Estimated by a model fitted to DFT

Fd-3m Bi2Ir2O7(100) on P-1 HfZrO4(001) [baddeleyite (001)] by ML-estimated r²SCAN+rVV10 (remark: this method failed a lab check: work of separation) -> work of separation 1.2 J/m²
Al(001) in contact with Re-terminated rhenium diboride-type ReB2(0001) by ML-estimated r²SCAN+rVV10 (remark: this method has passed no lab check, and failed one on pairs that react) -> work of separation 4.5 J/m²
NbB(111) on an YZn(100) substrate by ML-estimated r²SCAN+rVV10 -> work of separation 3.3 J/m²
I4/mmm TiH2(101) on P63/mmc YSF(0001) by ML-estimated r²SCAN+rVV10 (remark: this method failed a lab check: work of separation) -> work of separation 0.7 J/m²
P63/mmc CaIn2P2(0001) on R-3m RbSmO2(0001) by ML-estimated r²SCAN+rVV10 -> work of separation 0.4 J/m²
Cmcm YGe3(001) on Fm-3m Mg2Sn(110) by ML-estimated r²SCAN+rVV10 (remark: this method failed a lab check: work of separation) -> work of separation 1.2 J/m²
HfW2(110) on an In4Te3(010) substrate by ML-estimated r²SCAN+rVV10 (remark: this method failed a lab check: work of separation) -> work of separation 2.1 J/m²
Cr3C2(100) on a W2B(101) substrate by ML-estimated r²SCAN+rVV10 -> work of separation 5.7 J/m²